compound & functional & remark & electron barrier [eV] \\
\hline
1L GaS/VS₂ & ML-r²SCAN+rVV10 with HSE06 band edges & this method failed a lab check & 1.96 \\
monolayer Bi2Te3 on HfSiS & ML-r²SCAN+rVV10 with HSE06 band edges & this method failed a lab check & -0.31 \\
1L WSSe (Se side down)/In(001) & ML-r²SCAN+rVV10 with HSE06 band edges & this method failed a lab check & 0.84 \\
1L InSe/Sb(0001) & ML-r²SCAN+rVV10 with HSE06 band edges & this method failed a lab check & 0.39 \\
monolayer GaSe on Ta2Se & ML-r²SCAN+rVV10 with HSE06 band edges & this method failed a lab check & 0.50 \\
1L HfS₂/WSi₂(110) & ML-r²SCAN+rVV10 with HSE06 band edges & this method failed a lab check & 0.30 \\
1L ZrS₃/ZrSiTe & ML-r²SCAN+rVV10 with HSE06 band edges & this method failed a lab check & 0.29 \\
1L phosphorene/In(001) & ML-r²SCAN+rVV10 with HSE06 band edges & this method failed a lab check & 0.35 \\
1L PtTe₂/Mg(0001) & ML-r²SCAN+rVV10 with HSE06 band edges & this method failed a lab check & 0.85 \\
1L HfS₂/Td-WTe₂ & ML-r²SCAN+rVV10 with HSE06 band edges & this method failed a lab check & 0.24 \\
1L GaS/Hf(0001) & ML-r²SCAN+rVV10 with HSE06 band edges & this method failed a lab check & 1.67 \\
1L WSe₂/AuAl₂(111) & ML-r²SCAN+rVV10 with HSE06 band edges & this method failed a lab check & 0.73 \\